Surrogate-model predictions

Calculations on a hexagonal Hf(0001)/tetragonal BaWO4(001) junction with ML-r2SCAN+rVV10 (remark: this method failed a lab check: work of separation) yield a work of separation of 2.19 J/m². Calculations on a tetragonal Pd4S(100)/FeB-type ZrGe(010) junction with ML-r2SCAN+rVV10 yield a work of separation of 3.73 J/m². With ML-r2SCAN+rVV10, we obtain for a hexagonal Ru(0001)/trigonal TiS2(0001) junction (remark: this method failed a lab check: work of separation) a work of separation of 1.71 J/m². With ML-r2SCAN+rVV10, we obtain for P42/nmc ZrO2(001) on I-42d CaGeN2(100) a work of separation of 1.92 J/m². With ML-r2SCAN+rVV10, we obtain for P4/mmm Sr2Nb5O9(001) on Pbam Ru5Si3(010) a work of separation of 1.98 J/m². With ML-r2SCAN+rVV10, we obtain for a body-centered cubic Li(110)/tetragonal Mo2N(101) junction a work of separation of 2.56 J/m². With ML-r2SCAN+rVV10, we obtain for a hexagonal Ru(10-10)/hexagonal Cd(0001) junction a work of separation of 2.85 J/m². Calculations on a cubic TiC(100)/tetragonal MgH2(110) junction with ML-r2SCAN+rVV10 (remark: this method failed a lab check: work of separation) yield a work of separation of 1.32 J/m². Calculations on P63/mmc Lu(10-10) on P63/mmc Zr2InN(0001) with ML-r2SCAN+rVV10 yield a work of separation of 3.02 J/m². Calculations on a cubic Fe3O4(100)/cubic ScSe(100) junction with ML-r2SCAN+rVV10 yield a work of separation of 1.77 J/m². Calculations on Fd-3m YRh2(111) on R-3m Ti5Al2C3(0001) with ML-r2SCAN+rVV10 yield a work of separation of 3.82 J/m². With ML-r2SCAN+rVV10, we obtain for a tetragonal Zr2Si(101)/orthorhombic ScSi(111) junction a work of separation of 3.29 J/m². With ML-r2SCAN+rVV10, we obtain for a cubic Cu3Au(110)/CsCl-type ErMg(110) junction a work of separation of 3.27 J/m². Calculations on Al(001) on TiAl-ended Ti3AlN(001) (antiperovskite structure) with ML-r2SCAN+rVV10 (remark: this method has passed no lab check, and failed one on pairs that react) yield a work of separation of 2.46 J/m². Calculations on a rhombohedral MoB2(10-11)/tetragonal BAsO4(100) junction with ML-r2SCAN+rVV10 (remark: this method failed a lab check: work of separation) yield a work of separation of 2.61 J/m². With ML-r2SCAN+rVV10, we obtain for P63mc ZnO(0001)B on P63/mmc Na3P(0001) a work of separation of 2.04 J/m². With ML-r2SCAN+rVV10, we obtain for a cubic LuMg(100)/cubic RuSe2(100) junction (remark: this method failed a lab check: work of separation) a work of separation of 3.43 J/m². Calculations on a HfO2(010) (Pbca)/cubic Rb2SnCl6(100) junction with ML-r2SCAN+rVV10 yield a work of separation of 0.38 J/m². With ML-r2SCAN+rVV10, we obtain for P3121 GaPO4(10-10) on P63mc AlN(11-20) a work of separation of 1.45 J/m². Calculations on Cmcm YGe(001) on Fm-3m Ac(111) with ML-r2SCAN+rVV10 yield a work of separation of 1.53 J/m². With ML-r2SCAN+rVV10, we obtain for a hexagonal Hf5Ge3(10-10)/cubic SrPd2(110) junction a work of separation of 3.72 J/m². Calculations on a monoclinic ZrSe3(001)/cubic KCl(110) junction with ML-r2SCAN+rVV10 yield a work of separation of 0.23 J/m². Calculations on IrSi(011) covered by Rh(111) with ML-r2SCAN+rVV10 (remark: this method has passed no lab check, and failed one on pairs that react) yield a work of separation of 3.97 J/m². With ML-r2SCAN+rVV10, we obtain for a cubic Rb2PtCl6(110)/orthorhombic CrSBr(001) junction a work of separation of 0.2 J/m².